These notes report only estimates from a machine-learned model of what the named methods would give, not calculations or measurements. Some random noise has been added.

In this work, the E_bind for neutral pair from neutral constituents (isolated defects minus complex) for a complex of O at the Si position and Zr at the Ge position in zinc-blende GeSi (alloy in an ordered configuration) at the ML-predicted HSE level is 3.3 eV.
Within the ML-predicted HSE approximation, the interstitial binding energy (relative to the existing neutral cluster and a distant neutral interstitial, positive if bound) for the complex formed when interstitial Mn joins a single Si3V defect in diamond-cubic Ge (Fd3̄m, No. 227) takes the value 4.0 eV.
In the ML-predicted HSE description of a boron–tantalum defect pair (B_{Ge}–Ta_{i}) in zinc blende SiGe (No. 216, chemically ordered alloy), the E_b (> 0 is attractive) for neutral pair from neutral constituents is about 1.1 eV.
[ML-predicted HSE] The pairing energy (neutral defects, positive = bound) for a defect pair of substitutional strontium on the germanium site and substitutional vanadium on the silicon site in zincblende GeSi (ordered mixed crystal) is about 2.8 eV.
For a system consisting of the complex formed when a single Co interstitial joins a single Be3V defect in Ge (remark: all defects neutral), the ML-predicted HSE interstitial trapping energy is 1.63 eV.
Applied to In on Si's site next to Na on Si's site in zinc-blende SiGe (F-43m, an ordered alloy), ML-predicted HSE gives the E$_{bind}$ for neutral pair from neutral constituents (isolated defects minus complex) as 0.6 eV.
For Ta on Si's site next to interstitial Cu in zinc-blende SiGe (F-43m, an ordered alloy), the binding energy (positive if they attract) (between neutral defects) expected from ML-predicted HSE is 0.8 eV.
For a Ni<sub>Ge</sub>-Sb<sub>Ge</sub> pair in diamond-cubic germanium (Fd-3m), ML-predicted HSE gives the pairing energy (neutral pair from neutral constituents, energy cost of separating the pair) as 1.2 eV.
Note that the ML-predicted HSE complex binding energy (energy released on pairing) for neutral defects for indium substituting for germanium paired with hydrogen substituting for germanium in zinc-blende Si0.5Ge0.5 (F-43m, #216, ordered alloy phase) is 1.30 eV.
For a system consisting of the vacancy-dopant cluster Se2V in diamond-cubic germanium (Fd-3m) (remark: all defects neutral), the ML-predicted HSE overall binding energy is 4.7 eV.
ML-predicted HSE incremental binding energy (separate cluster and interstitial minus the combined complex, all neutral) for an extra Al atom between lattice sites held at a cluster of one Te substituted next to a vacancy in Si-I: 5.07 eV.
In the case of the Ga_{Si}-Na_{i} complex in zinc blende Si0.5Ge0.5 (F-43m, modeled as an ordered alloy), the binding energy (positive if they attract) (between neutral defects) from ML-predicted HSE is 1.4 eV.
The ML-predicted HSE result for the binding energy (neutral pair from neutral constituents, isolated defects minus complex) of the Zn_Si–Nb_i pair in diamond cubic Si is 2.09 eV.
Question: For a defect pair of a P atom occupying a Ge lattice site and a Co interstitial (P_{Ge}–Co_{i}) in zinc-blende Si0.5Ge0.5 (F-43m, an ordered alloy), what is the E_b for neutral defects (energy cost of separating the pair) in ML-predicted HSE? Answer: about 0.82 eV.
